ML-DFT-r2SCAN predicts that tetragonal SnNiRu₁₄ [P4/mmm, No. 123] has a plasma frequency of 4.40 eV.
ML-DFT-r2SCAN gives monoclinic Rh₅Ca [Cm, No. 8] a plasma frequency of 4.14 eV.